At the ML-r²SCAN level, amorphous SrSiO$_{x}$N$_{y}$ (Sr:Si = 57:43, O:N = 80:20) (remark: a learned potential made the glass) shows a ΔE$_{form}$ of -2.76 eV atom⁻¹.
At the ML-r²SCAN level, amorphous SiAlO$_{x}$N$_{y}$ (Si:Al = 56:44, O:N = 92:8) (remark: a learned potential made the glass) shows a ΔE$_{form}$ of -2.81 eV atom⁻¹.
According to ML-r2SCAN+D3, amorphous Si$_{0.22}$As$_{0.34}$Se$_{0.38}$S$_{0.06}$ (remark: a learned potential made the glass) has a ΔE$_{form}$ of -0.18 eV atom⁻¹.
According to ML-r²SCAN, amorphous Si68Ta19Al13 oxynitride with 33% N (remark: a learned potential made the glass) has a ΔE$_{form}$ of -2.22 eV atom⁻¹.
At the ML-r2SCAN+D3 level, amorphous Ga$_{0.08}$Ge$_{0.08}$As$_{0.2}$Se$_{0.56}$S$_{0.08}$ (remark: a learned potential made the glass) shows a ΔE$_{form}$ of -0.17 eV atom⁻¹.
According to ML-r2SCAN+D3, amorphous Ge$_{0.33}$Si$_{0.15}$Se$_{0.43}$S$_{0.09}$ (remark: a learned potential made the glass) has a ΔE$_{form}$ of -0.19 eV atom⁻¹.
According to ML-r2SCAN+D3, amorphous Si14As4Se82 (remark: a learned potential made the glass) has a ΔE$_{form}$ of -0.12 eV atom⁻¹.
At the ML-r²SCAN level, amorphous Al83As17 oxide (remark: a learned potential made the glass) shows a ΔE$_{form}$ of -2.91 eV atom⁻¹.
At the ML-r²SCAN level, amorphous MgSiO$_{x}$N$_{y}$ (Mg:Si = 75:25, O:N = 69:31) (remark: a learned potential made the glass) shows a ΔE$_{form}$ of -2.24 eV atom⁻¹.
At the ML-r²SCAN level, amorphous Si$_{0.44}$Al$_{0.37}$Sr$_{0.19}$O$_{1.625}$ (remark: a learned potential made the glass) shows a ΔE$_{form}$ of -3.11 eV atom⁻¹.
According to ML-r²SCAN, amorphous ScSiAlO$_{x}$N$_{y}$ (Sc:Si:Al = 48:35:17, O:N = 75:25) (remark: a learned potential made the glass) has a ΔE$_{form}$ of -2.80 eV atom⁻¹.
At the ML-r²SCAN level, amorphous Si$_{0.57}$Ta$_{0.27}$Al$_{0.16}$O$_{2.055}$ (remark: a learned potential made the glass) shows a ΔE$_{form}$ of -2.94 eV atom⁻¹.
At the ML-r²SCAN level, amorphous Mg53Al18Si17Ta12 oxide (remark: a learned potential made the glass) shows a ΔE$_{form}$ of -2.96 eV atom⁻¹.
At the ML-r2SCAN+D3 level, amorphous Ge$_{0.16}$Sb$_{0.18}$Te$_{0.04}$Se$_{0.62}$ (remark: a learned potential made the glass) shows a ΔE$_{form}$ of -0.17 eV atom⁻¹.
At the ML-r2SCAN+D3 level, amorphous Ga$_{0.1}$Ge$_{0.29}$Se$_{0.61}$ (remark: a learned potential made the glass) shows a ΔE$_{form}$ of -0.28 eV atom⁻¹.
At the ML-r²SCAN level, amorphous Si81Y13La6 oxynitride with 28% N (remark: a learned potential made the glass) shows a ΔE$_{form}$ of -2.48 eV atom⁻¹.
At the ML-r2SCAN+D3 level, amorphous As26Sb13Si3S58 (remark: a learned potential made the glass) shows a ΔE$_{form}$ of -0.16 eV atom⁻¹.
At the ML-r²SCAN level, amorphous YSiO$_{x}$N$_{y}$ (Y:Si = 71:29, O:N = 70:30) (remark: a learned potential made the glass) shows a ΔE$_{form}$ of -2.90 eV atom⁻¹.
According to ML-r²SCAN, amorphous Si53Ta41La6 oxide (remark: a learned potential made the glass) has a ΔE$_{form}$ of -2.98 eV atom⁻¹.
According to ML-r²SCAN, amorphous Si$_{0.59}$Al$_{0.37}$La$_{0.04}$O$_{1.795}$ (remark: a learned potential made the glass) has a ΔE$_{form}$ of -3.01 eV atom⁻¹.
At the ML-r²SCAN level, amorphous Si$_{0.52}$Ta$_{0.23}$Ti$_{0.15}$Al$_{0.1}$O$_{2.065}$ (remark: a learned potential made the glass) shows a ΔE$_{form}$ of -2.95 eV atom⁻¹.
At the ML-r2SCAN+D3 level, amorphous As$_{0.28}$Sb$_{0.27}$Te$_{0.26}$Se$_{0.19}$ (remark: a learned potential made the glass) shows a ΔE$_{form}$ of 0.01 eV atom⁻¹.
According to ML-r2SCAN+D3, amorphous Ge$_{0.26}$Sb$_{0.23}$Se$_{0.32}$S$_{0.19}$ (remark: a learned potential made the glass) has a ΔE$_{form}$ of -0.13 eV atom⁻¹.
According to ML-r²SCAN, amorphous Si59.5Al40.5 oxynitride with 24% N (remark: a learned potential made the glass) has a ΔE$_{form}$ of -2.47 eV atom⁻¹.
At the ML-r²SCAN level, amorphous Al52Ca27Si21 oxide (remark: a learned potential made the glass) shows a ΔE$_{form}$ of -3.17 eV atom⁻¹.
At the ML-r2SCAN+D3 level, amorphous As$_{0.21}$Te$_{0.3}$Se$_{0.49}$ (remark: a learned potential made the glass) shows a ΔE$_{form}$ of 0.05 eV atom⁻¹.
According to ML-r2SCAN+D3, amorphous Ga$_{0.13}$Sb$_{0.16}$Te$_{0.65}$Se$_{0.06}$ (remark: a learned potential made the glass) has a ΔE$_{form}$ of -0.09 eV atom⁻¹.
At the ML-r2SCAN+D3 level, amorphous Ga$_{0.12}$Sb$_{0.14}$Se$_{0.37}$S$_{0.37}$ (remark: a learned potential made the glass) shows a ΔE$_{form}$ of -0.22 eV atom⁻¹.
According to ML-r²SCAN, amorphous Al65Si20La15 oxide (remark: a learned potential made the glass) has a ΔE$_{form}$ of -3.20 eV atom⁻¹.
According to ML-r2SCAN+D3, amorphous Si$_{0.06}$Te$_{0.67}$S$_{0.27}$ (remark: a learned potential made the glass) has a ΔE$_{form}$ of 0.00 eV atom⁻¹.
According to ML-r2SCAN+D3, amorphous Ge40Si17Se22S21 (remark: a learned potential made the glass) has a ΔE$_{form}$ of -0.15 eV atom⁻¹.
According to ML-r2SCAN+D3, amorphous Ga$_{0.38}$Si$_{0.07}$As$_{0.55}$ (remark: a learned potential made the glass) has a ΔE$_{form}$ of -0.41 eV atom⁻¹.